Compound  Symmetry  Case  Functional  Remark  Result
amorphous tantalum hafnium barium oxide (Ta0.74Hf0.22Ba0.04O2.33)  -  -  ML-r²SCAN+rVV10  a learned potential made the glass  Young's modulus 97 GPa
Zr7Ta2V7BN14  P3m1, trigonal  (11-22)-oriented surface  ML-r²SCAN+rVV10  -  surface energy 2.46 J/m²
YPdP  P6_3/mmc, hexagonal  (0001)-oriented surface  ML-r2SCAN  -  surface energy 1.64 J/m²
Ba3ZrGePt2O11  Cc  O vacancy  ML-r²SCAN with HSE06 band edges  further charges may be stable  transition level above valence band (+1/0) 1.29 eV
Pm-3n Nb3Te(110) on Pnnm RuAs2(010)  -  -  ML-r²SCAN+rVV10 with HSE06 band edges  this method failed a lab check  electron barrier 0.02 eV
MgO(100) (Fm-3m) with an YCu5(11-21) (P6/mmm) overlayer  -  -  ML-r²SCAN+rVV10  this method failed a lab check  work of separation 0.95 J/m²
Ba2MgO3  P-3m1, trigonal  cadmium interstitial  an ML model of the study of a defect (r²SCAN, against HSE06's band edges, with one trapped carrier's self-interaction removed)  further charges may be stable  defect's formation energy in mid-gap, under the growth that favours it 1.46 eV
Ba9SbAu6  P6_3/mmc, hexagonal  -  ML-r2SCAN  -  phonon-limited resistivity at 300 K 161 μΩ cm
C28H8F10S4  P-1  -  ML-r²SCAN+rVV10  -  hole mass 3.3 m_e
Hf3Co2CuInSb2  Imm2, orthorhombic  neutral antimony vacancy, in the antimony-rich limit  ML-r²SCAN+rVV10  -  formation energy 5.06 eV
amorphous S22Ge15In63  -  -  ML-r²SCAN with HSE06's shift  a learned potential made the glass; this method failed a lab check  predicted Tauc gap 0.37 eV
Sr2HfGeO6  Fm-3m, cubic  (111)-oriented surface  ML-r2SCAN  -  surface energy 1.75 J/m²
La2TaNi9  P4/mmm  -  ML-r2SCAN  -  predicted band gap 0.00 eV
amorphous Ge31Te22S47  -  -  ML-r2SCAN  a learned potential made the glass  static dielectric constant 10.3
amorphous Ge-Se-Ga-Si (41 at.% Se, 10 at.% Ga and 3 at.% Si, balance Ge)  -  -  ML-r²SCAN+D3  a learned potential made the glass  predicted gap without tail states 1.40 eV
HfMoVOs  F-43m, cubic  (210)-oriented surface  ML-r2SCAN  -  surface energy 2.96 J/m²
amorphous ScGaON (26.4 at.% Sc, 14.9 at.% Ga, 52.3 at.% O and 6.5 at.% N)  -  -  an ML model of a learned potential  -  density 4.08 g/cm³
monolayer GeSe on VN(100)  -  -  ML-r²SCAN+rVV10 with HSE06 band edges  this method failed a lab check  electron barrier 0.42 eV
Y2O3(110) (Ia-3) covered by TaRu(101) (P4/mmm)  -  -  ML-r²SCAN+rVV10 with HSE06 band edges  this method failed a lab check  electron barrier 1.30 eV
bilayer of PbBi2Te2S2  -  -  ML-r²SCAN+rVV10  this method failed a lab check  work of separation 0.291 J/m²
amorphous indium tin silicon gallium oxide (In0.7Sn0.17Si0.08Ga0.05O1.625)  -  -  ML-r²SCAN+rVV10  a learned potential made the glass  formation energy -1.89 eV/atom
CsTlSe2  I4/mcm, tetragonal  cesium diffusion via vacancies, ion charge: 1, path: the easiest  ML-r²SCAN+rVV10 on a learned potential's paths  -  migration barrier 0.57 eV
Mg3CdTe4  P-4m2, tetragonal  neutral tellurium vacancy, in the tellurium-rich limit  ML-r²SCAN+rVV10  -  formation energy 3.22 eV
Ba(NH3)2F2  R-3m  -  ML-r²SCAN+rVV10  -  predicted band gap 5.49 eV